Machine-learning estimates, not calculations

We ran ML-estimated r2SCAN on Nb atom at an interstitial site in charge state +1 in zircon, ZrSiO4 and found that its migration barrier is 0.49 eV.

We ran surrogate HSE06 on the nearest-neighbour pair of Ba at a site normally held by Hf and an extra O atom between lattice sites in monoclinic HfO2 and found that its binding energy (positive if they attract) (between neutral defects) is 1.6 eV.

When a nearest-neighbor pair of Cu at an Al site and Be on the Al site in α-Al2O3 (R-3c) is calculated with surrogate HSE06, the binding energy (positive if they attract) (between neutral defects) is 0.62 eV.

When Fe at a Zn site next to a N interstitial in zinc-blende ZnSe is calculated with ML-predicted HSE06, the energy lowering upon pairing, Fe_Zn(0) + N_i(-1) → Fe_Zn–N_i(-1) is 0.36 eV.

When a single Ga interstitial with one Ni atom in an interstitial position as its nearest neighbour in wurtzite GaN is calculated with ML-estimated HSE06, the energy lowering upon pairing, Ga_i(+3) + Ni_i(+1) → Ga_i–Ni_i(+4) is -1.31 eV.

We ran ML-estimated HSE06 on Cu substituting for Al and C at a site normally held by Al side by side in zinc-blende AlAs (F-43m) and found that its pair binding energy for a Fermi level at mid-gap is 0.9 eV.

We ran ML-HSE06 on a single Mg atom replacing B directly beside Re at a site normally held by B in h-BN and found that its complex binding energy with E_F at the conduction band's bottom is -0.08 eV.

When Cl at an O site paired with Cl at an O site in cuprite Cu2O is calculated with ML-estimated HSE06 (remark: shallow levels aren't counted), the transition level above valence band (+2/0) is 0.86 eV.